Surrogate-model predictions

surrogate HSE06 predicts that the (In_Mg–Mn_i) defect complex in MgO has a pairing energy (positive means attraction) for E_F = E_v + E_g/2 of -0.34 eV.